orthorhombic RbIn7S9 (space group Pmmn) by ML-r2SCAN+rVV10 shifted to the HSE06 gap => direct optical absorption coefficient α at λ = 589 nm 0.0 per μm
rhombohedral ordered BeTe0.5S0.5 (space group R3m) by ML-HSE06 => refractive index 2.44
RbCrGeTe3 (space group P21/m) by ML-r2SCAN+rVV10 => m*_DOS,h 1.59 m₀
Ce5Zn9Cr6Ag10 (space group P-3m1) by ML-r2SCAN => reflectance (λ = 633 nm) 62.6 %
La2Pr5Bi3S10O5 (space group P1) by ML-r2SCAN+rVV10 shifted to the HSE06 gap (remark: 4f levels left out) => estimated absorption onset energy minus bandgap 0.218 eV
triclinic MgTaF6 (space group P-1) by ML-HSE06 => optical birefringence 0.006
Rb2Al2As2O7 (space group P-3m1) by ML-r2SCAN shifted to the HSE06 gap => Abbe no. 39.2
rhombohedral DyNi3Al9 (space group R32) by ML-r2SCAN => first (lowest) plasmon energy 16.3 eV
orthorhombic Ac2Te3 (space group Fddd) by ML-r2SCAN and r2SCAN+rVV10 => αel 34.8 Å³ per formula unit
Rh2Ge3Al3 (space group C2/m) by ML-r2SCAN => D(EF) 0.255 per eV per atom
monoclinic Al3CrMo3S12F7 (space group C2) by ML-r2SCAN+U => splitting between the lowest CB and the next like-spin CB 0.10 eV
Cu3Al(001)/Hf3Ge2(100) junction by ML-r2SCAN+rVV10 => shortest nearest-neighbor distance across the interface 2.39 Å
rhombohedral Nb4VSn2 (space group R-3m) by ML-r2SCAN => volume-normalized absorption cross section of a small nanosphere in water (400–700 nm) 10.7 μm²/μm³
CdTe(100)/CaAgAs(10-10) stack, fit 2 by ML-r2SCAN+rVV10 with HSE06 band edges => conduction band lineup (CdTe measured from CaAgAs) -0.01 eV
La2AuSi (space group Amm2) by ML-r2SCAN => V/N 27.4 A^3/atom
trigonal RaSr2S3 (space group P-3m1) by ML-r2SCAN+rVV10 shifted to the HSE06 gap => long-wavelength birefringence 0.0068